a-Ga–Si–Se–S (34 at.% Ga, 13 at.% Si, 31 at.% Se and 22 at.% S) was studied in ML-r2SCAN+D3 (remark: a learned potential made the glass), where its estimated band gap excluding tail states equals 2.11 eV.

Within ML-r²SCAN, amorphous Al62La38 oxynitride with 40% N (remark: a learned potential made the glass) is found to have an estimated band gap (tail states included) of 2.68 eV.

amorphous P53Mg47 oxynitride with 7% N was studied in ML-r²SCAN (remark: a learned potential made the glass), where its estimated band gap (tail states included) equals 4.00 eV.

a-Si-Al-O-N (cation ratio Si:Al = 62:38, N/(N+O) = 0.22) was studied in ML-HSE06 (remark: a learned potential made the glass), where its estimated band gap (tail states included) equals 4.76 eV.